orthorhombic Nb2Co6Hg3O13 in Amm2 by ML-r²SCAN (remark: without LO-TO splitting) => highest zone-center phonon 797 cm-1
TcAs4Au2O25F4 in Imm2 by ML-r2SCAN+rVV10 (remark: without LO-TO splitting) => highest zone-center phonon 1276 cm-1
Sr2HgO2I2 in C2/m by ML-HSEsol (remark: without LO-TO splitting) => highest zone-center phonon 620 cm-1
PbPtTeO6 in P-31c by ML-r²SCAN (remark: without LO-TO splitting) => highest zone-center phonon 667 cm-1
orthorhombic SiNF in Pca21 by ML-r²SCAN (remark: without LO-TO splitting) => highest zone-center phonon 1110 cm-1
monoclinic SrInNbO5 in C2/c by ML-r²SCAN (remark: without LO-TO splitting) => highest zone-center phonon 838 cm-1
tetragonal Sc4CO4 in I4/mcm by ML-r²SCAN (remark: without LO-TO splitting) => highest zone-center phonon 738 cm-1
monoclinic GdGaSn2O7 in P21/c by ML-r²SCAN (remark: without LO-TO splitting) => highest zone-center phonon 759 cm-1